A fitted model's guesses for possibly hypothetical materials

ML-r2SCAN+rVV10 with HSE06 band edges predicts that a monoclinic Ta$_{2}$Te$_{3}$(20-1) contact on cubic KI(110) (remark: this method failed a lab check) has a Schottky barrier to the valence band of 1.38 eV.
ML-r2SCAN+rVV10 with HSE06 band edges gives a hexagonal AlB$_{2}$(0001) contact on cubic Li$_{3}$Sb(100) (remark: this method failed a lab check) a Schottky barrier to the valence band of -0.12 eV.
ML-r2SCAN+rVV10 with HSE06 band edges predicts that a hexagonal Ti$_{2}$AlN(0001) contact on rhombohedral Ge$_{4}$As$_{2}$Te$_{7}$(0001) (remark: this method failed a lab check) has a Schottky barrier to the valence band of 0.21 eV.
ML-r2SCAN+rVV10 with HSE06 band edges gives a tetragonal PdHg(101) contact on monoclinic ZnWO$_{4}$(110) (remark: this method failed a lab check) a Schottky barrier to the valence band of 3.63 eV.